Estimates, from a fitted model

Columns: ML-estimated Debye θ [K]; ML-estimated melting temperature T_m [K]
PdLaGe$_{2}$ is 292 1536
CoGdO is 335 1929
GaSi$_{2}$S$_{5}$ is 245 952
Zr4Te16Pd3 (space group C2/m) is 170 1306
NiAs3 is 328 1014
Cu$_{4}$ZnCa is 314 1079
K2MnP2 is 248 1096
Mg$_{0.2}$Cu$_{2.8}$O$_{4}$ is 449 1222
Re3Ge6.91Ga0.09 is 426 1584
DyNiGe3 is 299 1354
YbK$_{2}$Cl$_{4}$ is 207 985
CuRh$_{2}$Se$_{3.19}$Te$_{0.81}$ is 193 1178
Na$_{2}$Si$_{3}$ (space group No. 69) is 385 876
OsAu$_{4}$P is 178 1212
Ni$_{2}$Li$_{2}$As$_{3}$NO$_{9}$ is 405 1170
In$_{2}$Na$_{2}$P$_{3}$ is 267 1066
HfTi2C3 is 716 3419
Ni0.03Au0.97 is 166 1277
Sn$_{8}$In$_{4}$Mn$_{6}$Tm$_{3}$ is 245 1146
Rb2Pt3Se4 is 119 1124
GaZnAsO is 341 1467
La$_{2}$Mo is 158 1146
CoGe3Pr0.05Y0.95 is 340 1285
LuCoSi is 356 1877